Zn (0001)/polar orthorhombic hafnia-type HfO2 (100) stack / ML-r2SCAN+rVV10 with HSE06 band edges / electron barrier 1.45 eV
Ru3Mo (Immm), (001) surface / ML-r²SCAN / work function 4.66 eV